Surrogate-model predictions (not first-principles results):

With ML-r2SCAN, we obtain for rhombohedral SrZn$_{3}$NiPt$_{2}$Rh (R3, No. 146) an Im ε$_{inter}$ at ħω = 5 eV of 4.95.
Calculations on Ca4PdIn2 (R-3m) with ML-r2SCAN yield an Im ε$_{inter}$ at ħω = 5 eV of 4.10.
With ML-r2SCAN, we obtain for rhombohedral Ti$_{8}$Zn$_{3}$InIr$_{4}$ (R3m, No. 160) an Im ε$_{inter}$ at ħω = 5 eV of 12.7.
With ML-r2SCAN, we obtain for hexagonal YCa$_{2}$Ga$_{6}$ (P6/mmm, No. 191) an Im ε$_{inter}$ at ħω = 5 eV of 7.99.
With ML-r2SCAN, we obtain for Hf2Al15In2 (R-3m) an Im ε$_{inter}$ at ħω = 5 eV of 5.07.
With ML-r2SCAN, we obtain for tetragonal Ca$_{2}$YPt$_{2}$ (P4/mbm, No. 127) an Im ε$_{inter}$ at ħω = 5 eV of 5.91.
With ML-r2SCAN, we obtain for tetragonal Pd$_{12}$FeSb$_{3}$ (P4/mmm, No. 123) an Im ε$_{inter}$ at ħω = 5 eV of 6.39.
With ML-r2SCAN, we obtain for Mn9SnSbAs3 (Cmcm) an Im ε$_{inter}$ at ħω = 5 eV of 8.7.
Calculations on tetragonal Sr$_{2}$CaSc$_{4}$Zn$_{4}$Au$_{7}$ (P-4m2, No. 115) with ML-r2SCAN yield an Im ε$_{inter}$ at ħω = 5 eV of 6.45.
Calculations on orthorhombic Nb$_{6}$Mo$_{5}$In (Immm, No. 71) with ML-r2SCAN yield an Im ε$_{inter}$ at ħω = 5 eV of 16.8.
Calculations on tetragonal SmOs$_{2}$Ge$_{2}$ (I4/mmm, No. 139) with ML-r2SCAN yield an Im ε$_{inter}$ at ħω = 5 eV of 10.4.
Calculations on MnNiAu (Imm2) with ML-r2SCAN yield an Im ε$_{inter}$ at ħω = 5 eV of 5.95.
Calculations on orthorhombic Ba$_{2}$ZnGa$_{5}$ (Cmcm, No. 63) with ML-r2SCAN yield an Im ε$_{inter}$ at ħω = 5 eV of 5.23.
With ML-r2SCAN, we obtain for orthorhombic Ba$_{2}$Al$_{3}$Ge (Pmm2, No. 25) an Im ε$_{inter}$ at ħω = 5 eV of 6.32.
Calculations on cubic Ru$_{2}$MgGe (Fm-3m, No. 225) with ML-r2SCAN yield an Im ε$_{inter}$ at ħω = 5 eV of 6.63.
With ML-r2SCAN, we obtain for BaNaFeCoHg2As2 (P3) an Im ε$_{inter}$ at ħω = 5 eV of 6.17.